Values estimated by a neural network for known or invented materials (not first-principles results).

ML-r2SCAN+rVV10 predicts that orthorhombic LaAsTe(001) on a tetragonal TeO2(101) substrate (remark: this method failed a lab check) has a work of separation of 1.12 J/m².

ML-DFT (r2SCAN) predicts that MgZnMo2N4 in P-3m1, #164 has a bulk modulus of 266 GPa.

ML-r2SCAN with HSE06's shift gives amorphous Ge63Te37 (remark: a learned potential made the glass; this method failed a lab check) a predicted Tauc gap of 0.33 eV.

ML-hybrid DFT (HSE06) predicts that BaVRe4N7 in P63/mmc has a predicted band gap of 0.00 eV.

ML-r2SCAN+rVV10 predicts that Ni3Te4 in P-3m1, #164 has a bulk modulus of 61 GPa.

ML-r2SCAN, quasi-harmonic to first order predicts that K3Li9Fe8Ag12F48 in Ia-3d, #230 has a mean linear thermal expansion at 300 K by r2SCAN of 26.5 10⁻⁶/K.

ML-r2SCAN with HSE06's shift predicts that melt-quenched amorphous Zr0.67La0.33O1.835 (remark: a learned potential made the glass; this method failed a lab check) has a predicted Tauc gap of 5.20 eV.

ML-DFT (r2SCAN) gives a LiFe2Cl6(1 1 -1) slab in C2/c, #15 an ionization energy of 6.80 eV.